Values estimated by a neural network for real and hypothetical materials

- Fm-3m NaBr(100) on P-4m2 AlGaAs2(001) [zincblende (100)]: ML-r2SCAN+rVV10 with HSE06 band edges VBO (NaBr − AlGaAs2) -2.71 eV
- VZnCs2S4 (Fddd): ML-r2SCAN+rVV10 and HSE06 low-frequency dielectric constant 7.0
- Li3GeBO5 (Pna21): ML-evGW0 predicted Eg 8.44 eV
- Sr8InBi5 (I-4): ML-r2SCAN+rVV10 E_f -1.02 eV per atom